Predictions of a model fitted to DFT for known or invented materials (not simulated directly)

ML-PBEsol run on BeCo₂ in I4/mcm, tetragonal finished: estimated energy band gap = 0.00 eV
ML-r²SCAN run on Rh₆Ru₂Ir₃Ti₄Mg in P6̄m2, hexagonal, (112̄0) facet finished: r²SCAN adsorption energy of O = -1.59 eV
ML-r2SCAN with HSE06 band edges run on Mo₂C/ZnO(101̄0) interface (remark: this method failed a lab check) finished: electron injection barrier = -0.02 eV
ML-HSE06 run on SrAgP3O9 in P212121 finished: electronic part of the relative permittivity (εel) = 2.55
ML-r2SCAN with HSE06's shift run on amorphous Hf50Ba31Ti19 oxide (remark: a learned potential made the glass; this method failed a lab check) finished: estimated Eg (Tauc) = 4.68 eV
ML-r²SCAN run on Ca5LaMg8ZnIr3 in R3m finished: shear modulus = 22.1 GPa
an ML model of the study of a defect (r2SCAN+rVV10, against HSE06's band edges) run on GeSi₂C₃ in Cmc2₁, orthorhombic, gallium interstitial (remark: further charges may be stable) finished: defect formation energy at mid-gap under the most favorable growth conditions = 7.35 eV
ML-r²SCAN run on TaGa2 in Cmcm finished: estimated energy band gap = 0.00 eV
ML-r2SCAN, quasi-harmonic to first order run on Hf₃O in R32, rhombohedral finished: direction-averaged linear expansion coefficient αL(300 K) computed with the r2SCAN functional = 6.7 ×10⁻⁶ K⁻¹
ML-r²SCAN run on Ca5Au3 on InAlAs2(110) finished: areal energy density of the interface = -0.80 J/m2
ML-r²SCAN run on Rh₁₃Pd₁₅Co₈Zn₂Hf₁₈ in Immm, orthorhombic finished: incompressibility = 189 GPa
ML-r2SCAN+rVV10 run on Pb(111)/monolayer arsenene junction finished: work per unit area to rigidly separate the interface = 0.41 J/m2